# Output of a DFT surrogate for materials that may not exist (not calculations)

Within ML-r²SCAN+rVV10, the Cu(111)/LiF(001) interface (remark: this method failed a lab check) is found to have a work of separation of 0.37 J/m².
K(110) on LiYF4(112) (scheelite structure) was studied in ML-r²SCAN+rVV10 (remark: this method failed a lab check), where its work of separation equals 0.25 J/m².
Within ML-r²SCAN+rVV10, Ga(010) on MgF2(100) (rutile structure) (remark: this method failed a lab check) is found to have a work of separation of 0.23 J/m².
the Ir(001)/KCl(001) interface was studied in ML-r²SCAN+rVV10 (remark: this method failed a lab check), where its work of separation equals 0.54 J/m².
Within ML-r²SCAN+rVV10, the Ni(001)/Al-terminated Ti2AlC(0001) interface (remark: this method failed a lab check) is found to have a work of separation of 4.58 J/m².
Within ML-r²SCAN+rVV10, the Ag(001)/TaC(110) interface (remark: this method failed a lab check) is found to have a work of separation of 2.54 J/m².
Within ML-r²SCAN+rVV10, CuPd(110) on BN(110) (zinc blende structure) (remark: this method failed a lab check) is found to have a work of separation of 1.59 J/m².
Within ML-r²SCAN+rVV10, the CuAu(101)/Ti-terminated Ti2AlC(0001) interface (remark: this method failed a lab check) is found to have a work of separation of 4.24 J/m².
Within ML-r²SCAN+rVV10, Co(0001) on TaN-ended Ta2N(10−11) (ε-Fe2N structure) (remark: this method failed a lab check) is found to have a work of separation of 3.25 J/m².
the NiAl(110)/anatase-structured TiO2(001) interface was studied in ML-r²SCAN+rVV10 (remark: this method failed a lab check), where its work of separation equals 1.16 J/m².
Sc(0001) on Al-ended Ti2AlC(0001) (211 MAX structure) was studied in ML-r²SCAN+rVV10 (remark: this method failed a lab check), where its work of separation equals 2.98 J/m².
the Rh(111)/Ta2C(01−11) interface was studied in ML-r²SCAN+rVV10 (remark: this method failed a lab check), where its work of separation equals 4.93 J/m².
Pt3Sn(111) on LiAlO2(100) (γ-LiAlO2 structure) was studied in ML-r²SCAN+rVV10 (remark: this method failed a lab check), where its work of separation equals 0.60 J/m².
Within ML-r²SCAN+rVV10, the Rh(001)/Mo-terminated Mo3Si(110) interface (remark: this method failed a lab check) is found to have a work of separation of 5.50 J/m².
the TiN(001)/Al2SiO5(101) interface was studied in ML-r²SCAN+rVV10 (remark: this method failed a lab check), where its work of separation equals 0.90 J/m².
the Nb(110)/β-gallia-structured Ga2O3(100) interface was studied in ML-r²SCAN+rVV10 (remark: this method failed a lab check), where its work of separation equals 1.86 J/m².
Within ML-r²SCAN+rVV10, Ir(001) on IrSi(011) (MnP structure) (remark: this method failed a lab check) is found to have a work of separation of 4.52 J/m².
Within ML-r²SCAN+rVV10, the Cd(0001)/ZrN(110) interface (remark: this method failed a lab check) is found to have a work of separation of 1.95 J/m².
the CoAl(110)/PdCoO2(01−12) interface was studied in ML-r²SCAN+rVV10 (remark: this method failed a lab check), where its work of separation equals 2.67 J/m².
Within ML-r²SCAN+rVV10, the Co(0001)/ZrN(110) interface (remark: this method failed a lab check) is found to have a work of separation of 3.41 J/m².
the Cu(111)/Pd-terminated PdCoO2(0001) interface was studied in ML-r²SCAN+rVV10 (remark: this method failed a lab check), where its work of separation equals 4.15 J/m².
Ta(110) on OsB2(210) (ruthenium diboride structure) was studied in ML-r²SCAN+rVV10 (remark: this method failed a lab check), where its work of separation equals 4.78 J/m².
Within ML-r²SCAN+rVV10, the Sn(100)/diamond-structured C(001) interface (remark: this method failed a lab check) is found to have a work of separation of 2.13 J/m².
Ru(0001) on Ta2Si(101) (CuAl2 structure) was studied in ML-r²SCAN+rVV10 (remark: this method failed a lab check), where its work of separation equals 5.18 J/m².
TiN(001) on CaZrO3(001) (orthorhombic perovskite structure) was studied in ML-r²SCAN+rVV10 (remark: this method failed a lab check), where its work of separation equals 1.39 J/m².
the AgMg(110)/B-terminated TiB2(0001) interface was studied in ML-r²SCAN+rVV10 (remark: this method failed a lab check), where its work of separation equals 3.26 J/m².
the CuAu(101)/Pd-terminated PdCoO2(0001) interface was studied in ML-r²SCAN+rVV10 (remark: this method failed a lab check), where its work of separation equals 3.73 J/m².
the Al(001)/W2C(111) interface was studied in ML-r²SCAN+rVV10 (remark: this method failed a lab check), where its work of separation equals 3.21 J/m².
Within ML-r²SCAN+rVV10, the NiAl(110)/rutile-structured SiO2(110) interface (remark: this method failed a lab check) is found to have a work of separation of 0.91 J/m².
the Sr(111)/MgAl2O4(001) interface was studied in ML-r²SCAN+rVV10 (remark: this method failed a lab check), where its work of separation equals 0.58 J/m².
the Zn(0001)/ReB2(11−20) interface was studied in ML-r²SCAN+rVV10 (remark: this method failed a lab check), where its work of separation equals 2.87 J/m².
Within ML-r²SCAN+rVV10, the Ni(111)/WB(110) interface (remark: this method failed a lab check) is found to have a work of separation of 4.30 J/m².